ML-r²SCAN+rVV10 predicts that a-C34H38Si28 (1.573 g/cm3) (remark: a learned potential made the glass) has a formation energy of 0.03 eV/atom.

ML-r²SCAN+rVV10 gives a-SiO2-ZrO2-Al2O3 (molar ratio 81.1:13.7:5.3) (remark: a learned potential made the glass) a formation energy of -3.05 eV/atom.

ML-r²SCAN+rVV10 predicts that a-S62Te23Zr9Ge6 (remark: a learned potential made the glass) has a formation energy of -0.21 eV/atom.

ML-r²SCAN+rVV10 predicts that amorphous Y59Ti29La12 oxide (remark: a learned potential made the glass) has a formation energy of -3.72 eV/atom.

ML-r²SCAN+rVV10 gives a-Zr0.74Pb0.26O0.83N0.6 (remark: a learned potential made the glass) a formation energy of -2.40 eV/atom.

ML-r²SCAN+rVV10 predicts that a-SiO2–B2O3–MgO–Al2O3 (47.4 mol% SiO2, 18.6 mol% B2O3, 24.4 mol% MgO, 9.6 mol% Al2O3) (remark: a learned potential made the glass) has a formation energy of -2.88 eV/atom.

ML-r²SCAN+rVV10 gives amorphous La64Ta36 oxide (remark: a learned potential made the glass) a formation energy of -3.55 eV/atom.

ML-r²SCAN+rVV10 predicts that amorphous Hf62Mo17Al13Y8 oxide (remark: a learned potential made the glass) has a formation energy of -3.40 eV/atom.

ML-r²SCAN+rVV10 predicts that a-Te47Ge27Ga26 (remark: a learned potential made the glass) has a formation energy of -0.11 eV/atom.

ML-r²SCAN+rVV10 gives a-S50Sb30Te20 (remark: a learned potential made the glass) a formation energy of -0.09 eV/atom.

ML-r2SCAN predicts that amorphous Fe87Si13 (remark: a learned potential made the glass) has a formation energy of 0.01 eV/atom.

ML-r²SCAN+rVV10 gives amorphous Si75P14C8Y3 oxide (remark: a learned potential made the glass) a formation energy of -2.84 eV/atom.

ML-r2SCAN gives Hf41Nb41La18 amorphous alloy (remark: a learned potential made the glass) a formation energy of 0.19 eV/atom.

ML-r2SCAN gives a-Fe51B29Si20 (remark: a learned potential made the glass) a formation energy of -0.03 eV/atom.

ML-r²SCAN+rVV10 gives a-ZrO2–P2O5–Bi2O3 (73.4 mol% ZrO2, 13.9 mol% P2O5, 12.7 mol% Bi2O3) (remark: a learned potential made the glass) a formation energy of -2.98 eV/atom.

ML-r²SCAN+rVV10 predicts that a-SiO2–ZrO2–Nb2O5 (75.3 mol% SiO2, 17.2 mol% ZrO2, 7.5 mol% Nb2O5) (remark: a learned potential made the glass) has a formation energy of -3.04 eV/atom.